Surrogate-model predictions

According to ML-predicted r2SCAN, P migration by the vacancy mechanism in Ni (Fm-3m) (fcc, on Ni's site, paired with a vacancy of Ni) has a migration energy of 1.18 eV.
According to ML-estimated HSE06, the 0 state of vacancy-mediated Te_O (V_O partner) in GeO2 (α-quartz) has a kinetic barrier to long-range diffusion of 3.85 eV.
According to ML-HSE06, vacancy-mediated N_C (V_C partner), q = +1 in SiC (4H) has a rate-limiting migration barrier of 4.04 eV.
According to ML-predicted HSE06, S_int with charge 0 in zinc-blende ZnTe has a rate-limiting migration barrier of 0.76 eV.
At the surrogate r2SCAN level, interstitial Ba atoms with charge +2 in tetragonal SrTiO3 shows a kinetic barrier to long-range diffusion of 1.38 eV.
At the ML-estimated r2SCAN level, substitutional Si on the N sublattice diffusing with a N vacancy in ZrN (Fm-3m) (rock-salt) shows an activation energy for migration of 4 eV.
At the ML-predicted r2SCAN level, the +2 state of vacancy-assisted C on N sites (with V_N) in Si3N4 (P63/m) (β-phase) shows a kinetic barrier to long-range diffusion of 4 eV.
According to ML-r2SCAN, I on the O site paired with a O vacancy with charge +3 in ZrSiO4 (zircon-type) has an activation energy for migration of 2.99 eV.
At the surrogate r2SCAN level, Bi migration by the interstitial mechanism in InGaZnO4 (P2/m) (ordered crystalline, charge +3) shows a migration barrier of 1.55 eV.
According to ML-predicted HSE06, Ru migration by the interstitial mechanism in InGaAs2 (P-4m2) (ordered zinc-blende, charge +2) has an activation energy for migration of 0.94 eV.
At the estimated r2SCAN level, the -2 state of S_i in zinc-blende AlAs shows a rate-limiting migration barrier of 1.34 eV.
According to ML-estimated r2SCAN, Li substituting Ti and migrating via a Ti vacancy in Ti (hcp) has a kinetic barrier to long-range diffusion of 0.72 eV.
According to estimated r2SCAN, As migration by the vacancy mechanism in ZnS (F-43m) (zinc-blende, on S's site, paired with a vacancy of S, charge +1) has a migration barrier of 1.98 eV.
According to ML-predicted r2SCAN, interstitially diffusing Ag [0] in MgO (rock-salt) has a diffusion barrier of 0.28 eV.
At the estimated r2SCAN level, Fe atom at an interstitial site [+3] in TiO2 (P42/mnm) (rutile) shows a migration enthalpy of 1.37 eV.
According to ML-estimated r2SCAN, vacancy-assisted Ti on Zn sites (with V_Zn), q = 0 in ZnSe (F-43m) (zinc-blende) has a migration barrier of 1.55 eV.
According to estimated HSE06, the +1 state of Ti atom at an interstitial site in CdTe (F-43m) (zinc-blende) has a long-range migration barrier of 0.8 eV.
At the ML-predicted r2SCAN level, vacancy-assisted Ge on Si sites (with V_Si) in NiSi2 (Fm-3m) (fluorite-type) shows an activation energy for migration of 1.59 eV.
According to surrogate r2SCAN, S_i carrying total charge -2 in tetragonal ZrO2 has a migration barrier of 1.31 eV.
According to surrogate r2SCAN, the S interstitial carrying total charge -2 in GaSb (F-43m) (zinc-blende) has a kinetic barrier to long-range diffusion of 1.1 eV.
According to ML-predicted r2SCAN, Mg(i)^0 in Y2O3 (Ia-3) (bixbyite) has a migration barrier of 1.11 eV.
According to ML-predicted r2SCAN, migration of interstitial Ca in BN (F-43m) (zinc-blende, charge +2) has a migration barrier of 1.77 eV.
According to surrogate r2SCAN, mobile interstitial Fe [+2] in Hf0.5Zr0.5O2 in hafnia's polar orthorhombic form, with Hf and Zr in alternate (001) planes has a migration barrier of 2.34 eV.
According to estimated HSE06, Mo_Ge–V_Ge pair in the 0 charge state in Ge (diamond-cubic) has a migration barrier of 1.71 eV.